Estimates from a network trained on simulations for materials that may not exist (not first-principles results)

[ML-DFT-r2SCAN] LaY15O24 [C2]: elastic constant (C13) = 102 GPa
[ML-r2SCAN+rVV10] ZnTaWN3 [P3m1]: elastic constant (C13) = 123 GPa
[ML-DFT-r2SCAN] Ti4CoAu [P4/mmm]: elastic constant (C13) = 119 GPa
[ML-DFT-r2SCAN] RhPdGe2 [Pmc2_1]: elastic constant (C13) = 116 GPa
[ML-r2SCAN+rVV10] NiNTe [Immm]: elastic constant (C13) = 8 GPa
[ML-DFT-r2SCAN] LaMnPt2 [P2_1/m]: elastic constant (C13) = 81 GPa
[ML-DFT-r2SCAN] Ca2Ru3O8 [C2/m]: elastic constant (C13) = 103 GPa
[ML-r2SCAN+rVV10] C15H10AuN5O4 [P2_1]: elastic constant (C13) = 12 GPa
[ML-DFT-r2SCAN] ZrCuGe [P4/nmm]: elastic constant (C13) = 83 GPa
[ML-DFT-r2SCAN] TmRuAsO [P4/nmm]: elastic constant (C13) = 79 GPa
[ML-DFT-r2SCAN] hafnium trialuminide [Pmmn]: elastic constant (C13) = 58 GPa
[ML-r2SCAN+rVV10] C4H10I3PZr [Imm2]: elastic constant (C13) = 4 GPa
[ML-r2SCAN+rVV10] AgRhTe [C2/m]: elastic constant (C13) = 56 GPa
[ML-DFT-r2SCAN] CaSi4Ag10Pd5 [Cm]: elastic constant (C13) = 88 GPa
[ML-DFT-r2SCAN] RuO3 [Aea2]: elastic constant (C13) = 38 GPa
[ML-DFT-r2SCAN] AgCoSn [P4/nmm]: elastic constant (C13) = 70 GPa
[ML-r2SCAN+rVV10] Ba5As4 [Cmce]: elastic constant (C13) = 22 GPa
[ML-DFT-r2SCAN] Mg2TiAl2Ga2Ge3 [P-4m2]: elastic constant (C13) = 48 GPa
[ML-DFT-r2SCAN] Hf6Ge3PS4 [P4/m]: elastic constant (C13) = 69 GPa
[ML-DFT-r2SCAN] Sr3Y12Co6Cu3Sb4Ir3 [P3m1]: elastic constant (C13) = 43 GPa
[ML-DFT-r2SCAN] Sc2PdAuGa4 [Amm2]: elastic constant (C13) = 66 GPa
[ML-DFT-r2SCAN] MgZnCrS4 [C2/c]: elastic constant (C13) = 55 GPa
[ML-r2SCAN+rVV10 and r2SCAN] SrAs [P-62m]: elastic constant (C13) = 25 GPa
[ML-DFT-r2SCAN] MnSiO [Imm2]: elastic constant (C13) = 62 GPa
[ML-r2SCAN+U+rVV10] nickel hydrazinium sulfate [P-1]: elastic constant (C13) = 31 GPa
[ML-DFT-r2SCAN] InIrCu [Cmcm]: elastic constant (C13) = 125 GPa
[ML-DFT-r2SCAN] Pd4CaAl3 [P4/mmm]: elastic constant (C13) = 89 GPa
[ML-DFT-r2SCAN] La2Pd4SnSi3 [P-4m2]: elastic constant (C13) = 105 GPa
[ML-DFT-r2SCAN] LaNiSn2Al4 [P4/mmm]: elastic constant (C13) = 51 GPa
[ML-DFT-r2SCAN] Hf4BaC2S [P-6m2]: elastic constant (C13) = 51 GPa
[ML-DFT-r2SCAN] Nd4Cu5Sn2Au8 [P4/mbm]: elastic constant (C13) = 90 GPa
[ML-r2SCAN+rVV10 and r2SCAN] MgBeO2 [Pmn21]: elastic constant (C13) = 96 GPa